Machine-learning estimates, not calculations

At the estimated DFT-HSE06 level, a pair made of Fe in an interstitial position and O in an interstitial position in wurtzite gallium(III) nitride (No. 186) (remark: shallow levels aren't counted) shows a transition level ε(2+/+) measured from the VBM of 1.09 eV.